# Output of a DFT surrogate for possibly hypothetical materials (not simulated directly)

When CoPd2ZrO6 (P63/mcm) is calculated with ML-r2SCAN, the cohesive energy is 5.0 eV/atom.
When Eu2GeTe4 (P2_1) is calculated with ML-r²SCAN+rVV10, the cohesive energy is 3.8 eV/atom.
When ScGeS3 (P2_1/m) is calculated with ML-r²SCAN+rVV10, the cohesive energy is 4.7 eV/atom.
We ran ML-r2SCAN on HfZrSnSi4BiSe (Cmcm) and found that its cohesive energy is 4.8 eV/atom.
We ran ML-r2SCAN on CuNdBaTe3 (Cmcm) and found that its cohesive energy is 4.3 eV/atom.
When TaZr17Tb2O39 (P1) is calculated with ML-r2SCAN, the cohesive energy is 7.5 eV/atom.
When Sc2Sb (P4/nmm) is calculated with ML-r²SCAN+rVV10, the cohesive energy is 4.6 eV/atom.
We ran ML-r2SCAN on Lu3ScV3AsO16 (P1) and found that its cohesive energy is 6.3 eV/atom.
When PdNiAlMgSr (C222) is calculated with ML-r2SCAN, the cohesive energy is 3.6 eV/atom.
When Cu8Bi3RuAuO14 (P-43m) is calculated with ML-r²SCAN+rVV10, the cohesive energy is 4.2 eV/atom.
When Cs2NaSbSe4 (I-42m) is calculated with ML-r²SCAN+rVV10, the cohesive energy is 3.1 eV/atom.
We ran ML-r²SCAN+rVV10 on Al13Ta2Y (P4/nmm) and found that its cohesive energy is 4.7 eV/atom.
We ran ML-r2SCAN on In2MgSiN4 (I-42m) and found that its cohesive energy is 4.5 eV/atom.
We ran ML-r2SCAN on Zn4Cu3RuNi2 (P-4m2) and found that its cohesive energy is 3.4 eV/atom.
We ran ML-r2SCAN on AlCu6O8Cl (R-3m) and found that its cohesive energy is 4.3 eV/atom.
We ran ML-r2SCAN on AuCuPtLa2 (P2_1/m) and found that its cohesive energy is 5.0 eV/atom.
We ran ML-r2SCAN on Cu3Pt2 (P4/mmm) and found that its cohesive energy is 4.8 eV/atom.
We ran ML-r2SCAN on ZnMgY2 (P4/mmm) and found that its cohesive energy is 3.1 eV/atom.
We ran ML-r²SCAN+rVV10 on ThYAsTe2 (P2_1/m) and found that its cohesive energy is 5.3 eV/atom.
We ran ML-r2SCAN on In4Co5Ge (P4/mmm) and found that its cohesive energy is 3.6 eV/atom.
We ran ML-r2SCAN on Ga3V2Hf3 (P6_3/mcm) and found that its cohesive energy is 5.1 eV/atom.
When PuCsGe2 (P2_1/c) is calculated with ML-r2SCAN, the cohesive energy is 3.3 eV/atom.
We ran ML-r2SCAN on NiLa4As3 (Pmm2) and found that its cohesive energy is 5.0 eV/atom.
When MgTi6CuSb7Pd7 (C2/m) is calculated with ML-r2SCAN, the cohesive energy is 4.2 eV/atom.